Estimates from a network trained on simulations for real and hypothetical materials (not simulated directly).

amorphous Si86Ca14 oxynitride with 19% N; ML-r²SCAN (remark: a learned potential made the glass); static dielectric constant 6.05
amorphous Si94Zr3B3 oxide; ML-r²SCAN (remark: a learned potential made the glass); static dielectric constant 3.91
melt-quenched amorphous hafnium-selenium (12 at.% Hf and 88 at.% Se); ML-r²SCAN (remark: a learned potential made the glass); static dielectric constant 10.5
amorphous Pb57Al23Hf20 oxide; ML-r²SCAN (remark: a learned potential made the glass); static dielectric constant 18.4
melt-quenched amorphous La₂₄.₁Hf₁₁.₅Ba₂.₇O₆₁.₈; ML-r²SCAN (remark: a learned potential made the glass); static dielectric constant 23.0
melt-quenched amorphous P₁₆.₆Si₁₀.₃Sc₄.₄O₆₈.₇; ML-r²SCAN (remark: a learned potential made the glass); static dielectric constant 5.19
melt-quenched amorphous Si₂₈Ca₁₅.₁O₂₉.₁N₂₇.₉; ML-r²SCAN (remark: a learned potential made the glass); static dielectric constant 9.9
melt-quenched amorphous Sn₁₉.₈Ga₁₁.₂Al₅O₆₄; ML-r²SCAN (remark: a learned potential made the glass); static dielectric constant 13.1
melt-quenched amorphous Ti₁₂.₄Ge₈.₃Ga₇.₃Zr₆.₆O₆₅.₅; ML-r²SCAN (remark: a learned potential made the glass); static dielectric constant 16.4
melt-quenched amorphous Zr₂₈.₈Ti₉.₆O₃₀.₈N₃₀.₈; ML-r²SCAN (remark: a learned potential made the glass); static dielectric constant 31.1
melt-quenched amorphous Ta₂₃.₇Al₃.₉Nb₂.₁O₇₀.₃; ML-r²SCAN (remark: a learned potential made the glass); static dielectric constant 16.8
amorphous Ca45Ti42B13 oxynitride with 18% N; ML-r²SCAN (remark: a learned potential made the glass); static dielectric constant 16.9
melt-quenched amorphous Si₁₂Ge₉.₈P₉.₈O₆₈.₃; ML-r²SCAN (remark: a learned potential made the glass); static dielectric constant 4.89
melt-quenched amorphous In₂₆.₄Ga₈.₇Mg₆.₂O₅₈.₈; ML-r²SCAN (remark: a learned potential made the glass); static dielectric constant 14.5
amorphous Hf73Mg15La12 oxide; ML-r²SCAN (remark: a learned potential made the glass); static dielectric constant 19.2
melt-quenched amorphous Zn₁₈.₈Ga₁₆.₂Al₄.₄In₄.₄O₅₆.₂; ML-r²SCAN (remark: a learned potential made the glass); static dielectric constant 12.0
melt-quenched amorphous Al₁₉.₂Ca₁₃.₇B₉.₈O₅₇.₃; ML-r²SCAN (remark: a learned potential made the glass); static dielectric constant 8.6
amorphous Ga41Sn41N18 oxide; ML-r²SCAN (remark: a learned potential made the glass); static dielectric constant 12.7
melt-quenched amorphous (In₀.₅₆Ga₀.₂₄Al₀.₂)₂O₃; ML-r²SCAN (remark: a learned potential made the glass); static dielectric constant 13.6
melt-quenched amorphous Zr₂₁.₉P₆.₃B₅O₆₆.₉; ML-r²SCAN (remark: a learned potential made the glass); static dielectric constant 15.1
amorphous Ti58Lu42 oxynitride with 10% N; ML-r²SCAN (remark: a learned potential made the glass); static dielectric constant 23.3
melt-quenched amorphous Al₃₃.₅Bi₃.₂Si₂.₈O₆₀.₆; ML-r²SCAN (remark: a learned potential made the glass); static dielectric constant 9.3
amorphous La43Zr37Al20 oxide; ML-r²SCAN (remark: a learned potential made the glass); static dielectric constant 21.7
melt-quenched amorphous Ge₁₄.₂Sn₁₂.₈Al₇.₆O₆₅.₄; ML-r²SCAN (remark: a learned potential made the glass); static dielectric constant 10.5